These calculated values have been blurred a little, so none is exact

| Compound | Space group | Case | Method | Remark | Result |
|---|---|---|---|---|---|
| CaF2 | Fm-3m | mobile interstitial B in charge state +3, fluorite-type | approximate r2SCAN | 1 of the search's elastic bands or relaxations gave no result, which could hide a lower path | migration barrier (in all three dimensions) 0.55 eV |
| InP | F-43m | Se_P with a neighbouring V_P with charge +2, zinc-blende | approximate r2SCAN | The guest and the vacancy have formal charges of one sign, so they may repel, and be kept together only by the definition | migration energy (in all three dimensions) 1.77 eV |
| garnet Y<sub>3</sub>Al<sub>5</sub>O<sub>12</sub> | Ia-3d | vanadium interstitial migration, net charge +4, unpaired electrons: 1 | approximate DFT-HSE06 | In r2SCAN a form with the displaced host atom further from the guest, or the host further rearranged, lies up to 0.2 eV below the lowest compact form | migration barrier (in all three dimensions) 0.76 eV |
| MgO | Fm-3m | Cl migration by the interstitial mechanism, rock-salt, charge -1 | approximate r2SCAN | - | activation energy for migration (in all three dimensions) 0.98 eV |
| Al2O3 | C2/m | Pd in interstitial configuration in the +2 charge state, θ-phase | approximate r2SCAN | - | migration barrier (along [0 1 0]) 1.15 eV |
| In2O3 | Ia-3 | Ca on the In site paired with a In vacancy [-4], bixbyite | approximate r2SCAN | The guest and the vacancy have formal charges of one sign, so they may repel, and be kept together only by the definition | activation energy for migration (in all three dimensions) 2.11 eV |
| Ge | Fd-3m | +2 state of Be(i), diamond-cubic | approximate r2SCAN | - | activation energy for migration (in all three dimensions) 0.17 eV |
| ZnS | - | La_int carrying total charge +3, zinc-blende | approximate r2SCAN | - | energy barrier for diffusion (excluding formation) (in all three dimensions) 1.26 eV |